Estimated by a model fitted to DFT

compound & method & remark & result \\
\hline
P4/mmm BaNb4O6(001) on P63/mmc MoSe2(0001) & ML-predicted r2SCAN+rVV10 & this method failed a lab check: work of separation & interface separation energy 0.8 J m-2 \\
P4/mmm CuAu(001) grown on R-3c GaF3(11-20) & ML-predicted r2SCAN+rVV10 & this method failed a lab check: work of separation & interface separation energy 0.9 J m-2 \\
P63/mmc Zr(0001) grown on Fm-3m LiH(100) & ML-predicted r2SCAN+rVV10 & this method failed a lab check: work of separation & interface separation energy 1.2 J m-2 \\
P42/n Hf3Ge(110) grown on Fm-3m CaF2(110) & ML-predicted r2SCAN+rVV10 & this method failed a lab check: work of separation & interface separation energy 1.3 J m-2 \\
P63/mcm Hf5Ge3(10-11) on P21/m MoTe2(001) & ML-predicted r2SCAN+rVV10 & - & interface separation energy 1.5 J m-2 \\
R-3m TlBiS2(10-14) grown on Pnma MoO3(100) & ML-predicted r2SCAN+rVV10 & - & interface separation energy 0.4 J m-2 \\
Fm-3m Cu(100) grown on I41/amd YPO4(110) & ML-predicted r2SCAN+rVV10 & this method failed a lab check: work of separation & interface separation energy 0.7 J m-2 \\
I4/mcm Ta2B(001) grown on Fm-3m YSe(100) & ML-predicted r2SCAN+rVV10 & - & interface separation energy 2.1 J m-2 \\
Pm-3n Nb3Sn(111) grown on F-43m GaP(111)B & ML-predicted r2SCAN+rVV10 & this method failed a lab check: work of separation & interface separation energy 3.1 J m-2 \\
R3m InSe(0001) grown on F-43m LiZnN(110) & ML-predicted r2SCAN+rVV10 & - & interface separation energy 0.4 J m-2 \\
Pm-3m VIr3(111) grown on P63/mcm Ta5N6(0001) & ML-predicted r2SCAN+rVV10 & - & interface separation energy 3.6 J m-2 \\
B-terminated W2B(001) with a Na(110) overlayer & ML-predicted r2SCAN+rVV10 & this method has passed no lab check, and failed one on pairs that react & work of interfacial separation per unit area 1.6 J m-2 \\
P4/mmm SrNb4O6(001) grown on P-62m TaN(11-20) & ML-predicted r2SCAN+rVV10 & - & interface separation energy 1.9 J m-2 \\
Mg(0001) on KBr(110) (rock salt structure) & ML-predicted r2SCAN+rVV10 & this method failed a lab check: a work of adhesion's change between two substrates & work of interfacial separation per unit area 0.3 J m-2 \\
P-62m CaAgP(10-10) grown on Pmn21 Ag3PS4(100) & ML-predicted r2SCAN+rVV10 & - & interface separation energy 1.4 J m-2 \\
Fm-3m ScSe(100) grown on I-4 ZnGa2Se4(100) & ML-predicted r2SCAN+rVV10 & this method failed a lab check: work of separation & interface separation energy 0.8 J m-2 \\
Fdd2 Y3Ge5(001) grown on Fm-3m Ni(110) & ML-predicted r2SCAN+rVV10 & - & interface separation energy 3.3 J m-2 \\
Cmcm SrSn(010) grown on Pnna SnWO4(010) & ML-predicted r2SCAN+rVV10 & this method failed a lab check: work of separation & interface separation energy 1.3 J m-2 \\
RhSi(110) with a Mo(110) overlayer & ML-predicted r2SCAN+rVV10 & this method has passed no lab check, and failed one on pairs that react & work of interfacial separation per unit area 4 J m-2 \\
Ibam Ti6Ge5(010) grown on I4/mmm NbGa3(112) & ML-predicted r2SCAN+rVV10 & - & interface separation energy 2.8 J m-2 \\
F-43m SiC(111)A grown on R-3 Ba2BiSbO6(10-11) & ML-predicted r2SCAN+rVV10 & - & interface separation energy 2.7 J m-2 \\
PbO(001) with a Pb(001) overlayer & ML-predicted r2SCAN+rVV10 & this method failed a lab check: a work of adhesion's change between two substrates & work of interfacial separation per unit area 0.4 J m-2 \\
P6/mmm LaCu2(0001) grown on Cm ScAl3N4(010) [wurtzite (11-20)] & ML-predicted r2SCAN+rVV10 & this method failed a lab check: work of separation & interface separation energy 1.6 J m-2 \\
P21/c LaTaO4(100) grown on Ia-3 Y2O3(110) & ML-predicted r2SCAN+rVV10 & - & interface separation energy 2.4 J m-2 \\